Rough figures, taken from calculations and perturbed at random

## tetragonal SrTiO3 in I4/mcm, Na on Sr's site next to Na on Sr's site
approximate HSE06 results
remark: sensitive to the host's soft mode; the perfect host can distort, which the reference lacks; the host may rearrange around Na_Sr–Na_Sr(0)
E_bind ((Na_Sr–Na_Sr)⁰ from Na_Sr¹⁻ + Na_Sr¹⁻ + 2 h⁺, positive if bound): 0.83 eV

## 4H-silicon carbide in P6₃mc, fluorine on the carbon site neighboring carbon on the silicon site
approximate HSE06 results
(2+/1+) double donor level below the conduction band: 1.17 eV

## rhombohedral lithium tantalate, gold interstitial migration, triply positive
approximate HSE06 results
three-dimensional migration energy: 1.75 eV

## HfZrO4 in Pc, La on Zr's site next to W on Hf's site, an ordered alloy
approximate HSE06 results
E_bind ((La_Zr–W_Hf)²⁻ from La_Zr¹⁻ + W_Hf¹⁻, positive if bound): 0.21 eV